# ML estimates for real and hypothetical materials

ML-r2SCAN meta-GGA run on Sc2Fe3S (#194), point defect Vac(S)^×, μ_S at the S-rich limit finished: ΔM_tot = 0.11 μB
ML-r2SCAN meta-GGA run on Al3Si2Ni2Ge3Au2 (Pmc21), neutral Ni vacancy, Ni-rich finished: ΔM_tot = 0.00 μB
ML-r2SCAN meta-GGA run on Rh3Al2B2 (#65), point defect Vac(Al)^×, μ_Al at the Al-rich limit finished: ΔM_tot = 0.00 μB
ML-r2SCAN meta-GGA run on Pt7Ni (Fm-3m), neutral Ni vacancy, Ni-rich finished: ΔM_tot = -1.23 μB